A fitted model's guesses for known or invented materials (not simulated directly):

Within ML-HSE06 + spin-orbit coupling, the In0.3125Ga0.6875As0.375Sb0.625–In0.5Al0.5As0.625Sb0.375 heterointerface (substrate: InAs(001)) is found to have a predicted first layer's gap of 0.291 eV.
the MgS0.125Se0.5625Te0.3125–In0.25Ga0.75As0.5Sb0.5 heterointerface (substrate: InP0.5625Sb0.4375(001)) was studied in ML-HSE06 + spin-orbit coupling, where its predicted first layer's gap equals 2.73 eV.
the Al0.0625Ga0.9375As–In0.5625Al0.4375As0.125P0.875 heterointerface (substrate: GaAs(001)) was studied in ML-HSE06 + spin-orbit coupling, where its predicted first layer's gap equals 1.36 eV.
the In0.8125Ga0.1875P–In0.5Al0.5As heterointerface (substrate: GaAs(001)) was studied in ML-HSE06 + spin-orbit coupling, where its predicted first layer's gap equals 1.56 eV.
Within ML-HSE06 + spin-orbit coupling, the GaAs–GaP heterointerface (substrate: GaAs(001)) is found to have a predicted first layer's gap of 1.30 eV.
the Al0.875Ga0.125As0.1875Sb0.8125–Al0.6875Ga0.3125Sb heterointerface (substrate: InP(001)) was studied in ML-HSE06 + spin-orbit coupling, where its predicted first layer's gap equals 1.24 eV.
Within ML-HSE06 + spin-orbit coupling, the AlAs0.5P0.5–AlAs0.125P0.875 heterointerface (substrate: Zn0.125Mg0.875Se(001)) is found to have a predicted first layer's gap of 1.58 eV.
Within ML-HSE06 + spin-orbit coupling, the AlAs0.25Sb0.75–CdS0.8125Se0.1875 heterointerface (substrate: In0.375Al0.625As(001)) is found to have a predicted first layer's gap of 1.25 eV.